Estimates, from a fitted model

# ML-estimated lattice constant a [ångströms]; ML-estimated volume per atom [Å³]; ML-estimated Debye temperature [K]; ML-estimated thermal conductivity λ [W/(m K)]
AlPt0.9Ni0.1 (space group P213) is 6.6, 14.3, 347, 18
AgMg2GaSe4 (space group I-42m) is 5.95, 25, 225, 1.2
TlBiO2 (space group P41) is 6.3, 19.8, 155, 1.5
NbSi4Fe2 (space group Fd-3m) is 6.8, 13.0, 631, 10
Ba3NiSeN2 (space group P4/mmm) is 4.71, 25, 202, 1.4
HgTe0.9S0.1 (space group F-43m) is 7.0, 33, 136, 0.8
NSeSr3 (space group Pm-3m) is 4.90, 26, 288, 4.9
Sr2NiBrO3 (space group P4/nmm) is 3.92, 16.2, 309, 2.2
CsNi2F5 (space group P4132) is 7.7, 15.1, 307, 2.2
GdCs (space group Fm-3m) is 6.5, 57, 89.4, 2.0
V3Hg (space group Pm-3n) is 5.08, 15.1, 286, 6.6
PrCO2 (space group R-3m) is 4.98, 14.7, 324, 3.6
CuCr0.56Ti1.44Se4 (space group Fd-3m) is 10.5, 20, 254, 0.9
GdGa3Ni (space group I4mm) is 4.22, 17.4, 294, 21
Bi2Te0.99Li0.01Se2 (space group R-3m) is 4.22, 30, 169, 0.9
SbPPt5 (space group P4/mmm) is 4.31, 15.9, 203, 11